Surrogate-model predictions

When P63/mcm Zr5Ge3(0001) on Pnma PdSi(101) is calculated with estimated r2SCAN+rVV10, the work of separation is 3.12 J/m². We ran estimated r2SCAN+rVV10 on Mg(0001) on RhSi(110) (FeSi structure) (remark: this method has passed no lab check, and failed one on pairs that react) and found that its work of separation is 2.01 J/m². When I4/mcm Ir3Si(001)/P6/mmm YCu5(10-10) is calculated with estimated r2SCAN+rVV10, the work of separation is 4.38 J/m². We ran estimated r2SCAN+rVV10 on Pnma Cr3C2(001)/Pnma Sb2Se3(100) (remark: this method failed a lab check: work of separation) and found that its work of separation is 2.25 J/m². We ran estimated r2SCAN+rVV10 on Pm-3m Ca3SnO(100) on Pm-3m Ca3BiN(100) and found that its work of separation is 2.36 J/m². We ran estimated r2SCAN+rVV10 on P-3m1 Ta2C(01-11) on Pnma PdGe(011) and found that its work of separation is 2.57 J/m². When R-3m LiPb(10-11) on Fm-3m Cu(100) is calculated with estimated r2SCAN+rVV10, the work of separation is 2.01 J/m². When Fd-3m SrPd2(111)/P-421m AgYTe2(100) is calculated with estimated r2SCAN+rVV10 (remark: this method failed a lab check: work of separation), the work of separation is 1.32 J/m². When I-4 Cu2ZnSnS4(001)/Pna21 CdP2(100) is calculated with estimated r2SCAN+rVV10, the work of separation is 0.79 J/m². We ran estimated r2SCAN+rVV10 on P4/mmm BaNb4O6(001) on P63/mmc AuSn(10-10) and found that its work of separation is 0.91 J/m². When Fm-3m HfC(100)/P42/mnm MgSb2O6(100) is calculated with estimated r2SCAN+rVV10 (remark: this method failed a lab check: work of separation), the work of separation is 1.94 J/m². We ran estimated r2SCAN+rVV10 on P-3m1 ZrTe2(0001) on Fm-3m LiF(100) (remark: this method failed a lab check: work of separation) and found that its work of separation is 0.2 J/m². When Cr(110)/wurtzite-structured GaN(10−10) is calculated with estimated r2SCAN+rVV10 (remark: this method failed its lab check), the work of separation is 2.98 J/m². When Pm-3m NdZn(100)/I4/mcm TlInTe2(211) is calculated with estimated r2SCAN+rVV10 (remark: this method failed a lab check: work of separation), the work of separation is 1.74 J/m². When R-3c Ga2O3(0001) on P-3m1 BaMg2P2(0001) is calculated with estimated r2SCAN+rVV10, the work of separation is 1.76 J/m². We ran estimated r2SCAN+rVV10 on Pbcn AlTaO4(010)/P63mc BeO(11-20) and found that its work of separation is 2.16 J/m². We ran estimated r2SCAN+rVV10 on I4/mmm TiAl3(001) on Fd-3m PrPt2(100) and found that its work of separation is 3.85 J/m². We ran estimated r2SCAN+rVV10 on I-4 ZnIn2Se4(001) on Pnnm RuAs2(010) and found that its work of separation is 0.93 J/m². We ran estimated r2SCAN+rVV10 on P-3m1 SiTe2(0001)/P3121 Se(10-10) (remark: this method failed a lab check: work of separation) and found that its work of separation is 0.24 J/m². We ran estimated r2SCAN+rVV10 on Pm-3m SrHg(110) on Pm-3m BaMoO3(111) and found that its work of separation is 1.56 J/m². When Pnma Ir2Si(001)/P63/mmc Pt2B(0001) is calculated with estimated r2SCAN+rVV10, the work of separation is 3.6 J/m². We ran estimated r2SCAN+rVV10 on Pm-3n Mo3Ge(100) on Fm-3m SrSe(100) (remark: this method failed a lab check: work of separation) and found that its work of separation is 1.11 J/m². We ran estimated r2SCAN+rVV10 on Fd-3m La2Zr2O7(110)/Cmc21 K2Se3(100) and found that its work of separation is 0.46 J/m². We ran estimated r2SCAN+rVV10 on Fm-3m Ir(110) on F-43m CuCl(110) (remark: this method failed a lab check: work of separation) and found that its work of separation is 2.03 J/m².